Estimates from a network trained on simulations for real and hypothetical materials:

formula	symmetry	system	method	remark	result
zirconium(IV) oxide (ZrO2)	Pca2_1	substitutional Rh on the Zr site (Rh_Zr), in the growth that favours it most	ML-r2SCAN with HSE06 band edges	further charges may be stable	formation energy ΔEf with the Fermi level at the center of the bandgap 1.15 eV
ZnS	P63mc	interstitial Li	an ML model of the study of a defect (r2SCAN, against HSE06's band edges)	further charges may be stable	defect formation energy at mid-gap under the most favorable growth conditions 0.37 eV
Ta2FePtSn2	I-42d	substitutional Al on the Sn site (Al_Sn), in the growth that favours it most	ML-r2SCAN with HSE06 band edges	further charges may be stable	formation energy ΔEf with the Fermi level at the center of the bandgap 0.75 eV
InAlP2	P-4m2	substitutional Cu on the In site (Cu_In)	an ML model of the study of a defect (r2SCAN, against HSE06's band edges)	further charges may be stable	defect formation energy at mid-gap under the most favorable growth conditions 1.26 eV
ZnAl2SiN4	Pmc2_1	vacancy on the N sublattice (V_N), in the growth that favours it most	ML-r2SCAN with HSE06 band edges	further charges may be stable	formation energy ΔEf with the Fermi level at the center of the bandgap 3.17 eV
Cu2MgGeSe2Cl2	Fmm2	substitutional N on the Cl site (N_Cl), in the growth that favours it most	ML-r2SCAN with HSE06 band edges	further charges may be stable	formation energy ΔEf with the Fermi level at the center of the bandgap 2.23 eV
Ag3Cu3P2Te8	P1	substitutional Sc on the Ag site (Sc_Ag)	an ML model of the study of a defect (r2SCAN, against HSE06's band edges)	further charges may be stable	defect formation energy at mid-gap under the most favorable growth conditions 2.20 eV
PtSiSb	Pbca	Ag in an interstitial position (Ag_i)	an ML model of the study of a defect (r2SCAN+rVV10, against HSE06's band edges)	further charges may be stable	defect formation energy at mid-gap under the most favorable growth conditions 2.44 eV
silver indium oxide (AgInO2)	Pna2_1	vacancy on the Ag sublattice (V_Ag), in the growth that favours it most	ML-r2SCAN with HSE06 band edges	further charges may be stable	formation energy ΔEf with the Fermi level at the center of the bandgap 1.37 eV
Y4Si2O7S3	I4_1/amd	vacancy on the S sublattice (V_S), in the growth that favours it most	ML-r2SCAN with HSE06 band edges	further charges may be stable	formation energy ΔEf with the Fermi level at the center of the bandgap 0.22 eV
MgCd3Se4	P-43m	Cd self-interstitial (Cd_i), in the growth that favours it most	ML-r2SCAN+rVV10 with HSE06 band edges	further charges may be stable	formation energy ΔEf with the Fermi level at the center of the bandgap 0.71 eV
As8Se3S9	P-1	vacancy on the S sublattice (V_S), in the growth that favours it most	ML-r2SCAN+rVV10 with HSE06 band edges	further charges may be stable	formation energy ΔEf with the Fermi level at the center of the bandgap 0.79 eV
CsK2Au3Sb2	R-3m	C in an interstitial position (C_i)	an ML model of the study of a defect (r2SCAN+rVV10, against HSE06's band edges)	further charges may be stable	defect formation energy at mid-gap under the most favorable growth conditions 4.22 eV
TiSn3O8	Immm	interstitial Cu	an ML model of the study of a defect (r2SCAN, against HSE06's band edges, with one trapped carrier's self-interaction removed)	further charges may be stable	defect formation energy at mid-gap under the most favorable growth conditions 1.21 eV
As2SeO2	P21/c	O on Se's site, in the growth that favours it most	ML-r2SCAN+rVV10 with HSE06 band edges	further charges may be stable	formation energy ΔEf with the Fermi level at the center of the bandgap 0.57 eV
Pb5Ti5O14	P1	Cl on O's site, in the growth that favours it most	ML-r2SCAN with HSE06 band edges	further charges may be stable	formation energy ΔEf with the Fermi level at the center of the bandgap 2.22 eV
MgCdTe2	I-42d	H in an interstitial position (H_i), in the growth that favours it most	ML-r2SCAN+rVV10 with HSE06 band edges	further charges may be stable	formation energy ΔEf with the Fermi level at the center of the bandgap 2.05 eV
ZnAl10O16	R3m	Cu in an interstitial position (Cu_i), in the growth that favours it most	ML-r2SCAN with HSE06 band edges	further charges may be stable	formation energy ΔEf with the Fermi level at the center of the bandgap 2.88 eV
LuZr2AsP4O18	P2/m	vacancy on the O sublattice (V_O), in the growth that favours it most	ML-r2SCAN with HSE06 band edges	further charges may be stable	formation energy ΔEf with the Fermi level at the center of the bandgap 2.23 eV
Y4C7	P2_1/c	substitutional P on the C site (P_C), in the growth that favours it most	ML-r2SCAN with HSE06 band edges	further charges may be stable	formation energy ΔEf with the Fermi level at the center of the bandgap -0.19 eV
La3CuSnSe7	P6_3	substitutional Al on the La site (Al_La), in the growth that favours it most	ML-r2SCAN+rVV10 with HSE06 band edges	further charges may be stable	formation energy ΔEf with the Fermi level at the center of the bandgap 1.44 eV
Nd3CuSnSe7	P6_3	substitutional Al on the Sn site (Al_Sn), in the growth that favours it most	ML-r2SCAN with HSE06 band edges	further charges may be stable	formation energy ΔEf with the Fermi level at the center of the bandgap -0.14 eV
Sr3Al3Ge2SbO14	P321	substitutional vanadium on the Ge site, in the growth that favours it most	ML-r2SCAN with HSE06 band edges	further charges may be stable	formation energy ΔEf with the Fermi level at the center of the bandgap -0.11 eV
Ac2Se6O21	P-1	substitutional Ce on the Ac site (Ce_Ac), in the growth that favours it most	ML-r2SCAN+rVV10 with HSE06 band edges	further charges may be stable	formation energy ΔEf with the Fermi level at the center of the bandgap 1.02 eV
Y5ScN6	C2/m	H in an interstitial position (H_i), in the growth that favours it most	ML-r2SCAN with HSE06 band edges	further charges may be stable	formation energy ΔEf with the Fermi level at the center of the bandgap 0.34 eV
CZGeS (Cu2ZnGeS4)	I-4	substitutional Al on the Ge site (Al_Ge), in the growth that favours it most	ML-r2SCAN with HSE06 band edges	further charges may be stable	formation energy ΔEf with the Fermi level at the center of the bandgap 0.05 eV
silicon(IV) oxide (SiO2)	P3_221	substitutional P on the Si site (P_Si), in the growth that favours it most	ML-r2SCAN with HSE06 band edges	further charges may be stable	formation energy ΔEf with the Fermi level at the center of the bandgap 0.12 eV
MgZn2Te3	Cc	substitutional Al on the Zn site (Al_Zn), in the growth that favours it most	ML-r2SCAN+rVV10 with HSE06 band edges	further charges may be stable	formation energy ΔEf with the Fermi level at the center of the bandgap 0.20 eV
calcium orthosilicate (Ca2SiO4)	P2_1/c	substitutional Cl on the O site (Cl_O), in the growth that favours it most	ML-r2SCAN with HSE06 band edges	further charges may be stable	formation energy ΔEf with the Fermi level at the center of the bandgap 1.77 eV
Ba3CaPa2O9	P-3m1	vacancy on the Pa sublattice (V_Pa), in the growth that favours it most	ML-r2SCAN with HSE06 band edges	further charges may be stable	formation energy ΔEf with the Fermi level at the center of the bandgap 2.96 eV
Sr8Te7S	R3m	S-on-Sr antisite (S_Sr), in the growth that favours it most	ML-r2SCAN+rVV10 with HSE06 band edges	further charges may be stable	formation energy ΔEf with the Fermi level at the center of the bandgap 2.38 eV
Ag7TaS6	Pc	substitutional Sr on the Ag site (Sr_Ag), in the growth that favours it most	ML-r2SCAN with HSE06 band edges	further charges may be stable	formation energy ΔEf with the Fermi level at the center of the bandgap 0.77 eV